Estimates, from a fitted model

Table. ML-estimated band-gap energy [electronvolts].
Ba3V2Ca2S2O5 = 1.7
Na(BiS2)2 = 1.1
S0.98O0.02 (R-3m) = 2.7
Al0.9Ga0.1P = 2.5
FeS6Tb3 (C2/m) = 1.1
Cs5Se5Cl (P21/m) = 2.1
Pb0.99Ge0.01O = 2.3
CuNi(CAl)4 = 1.2
Ag2Hg3(GeS4)2 = 2.0
HB3O5 (Pna21) = 7.8
BiTe2 = 0.16
Lu0.71Dy0.29VO4 (I41/amd) = 3.7
Cu0.036Ag0.144GeSe2 (P-3m1) = 1.5
Sm2MnO4 = 3.2
Pt2TiS6 = 0.9
Li3BSb2 = 1.3